- Ge3SSe3Y8 (R-3m), (10-14) facet: ML-r2SCAN surface energy γ 0.74 J/m^2
- Sb (0001)/single-layer h-BN contact: ML-r2SCAN+rVV10 with HSE06 band edges (remark: this method failed a lab check) electron Schottky barrier 3.09 eV
- Ag2MgSnTe4 (I-42m), at 300 K: ML-r2SCAN+rVV10 lattice thermal conductivity κ_pure of isotopically pure material 1.04 W/(m·K)
- Ag (Fm-3m), dilute Al impurity: ML-r2SCAN solution energy relative to the elemental solute -0.16 eV
- cobalt-gallium-niobium-chromium amorphous alloy (67 at.% Co, 14 at.% Ga, 12 at.% Nb and 7 at.% Cr): ML-r2SCAN (remark: a learned potential made the glass) material density 8.64 g/cc
- Co4UZn3 (Im-3m), (110) facet: ML-r2SCAN surface energy γ 1.64 J/m^2
- amorphous Si41Ti24Ni23Sr12 oxide: ML-r2SCAN+rVV10 (remark: a learned potential made the glass) E_form -2.90 eV per atom
- antifluorite Li2O (111) on orthorhombic PbCl2 (100): ML-r2SCAN+rVV10 with HSE06 band edges barrier height for holes going from Li2O to PbCl2 2.66 eV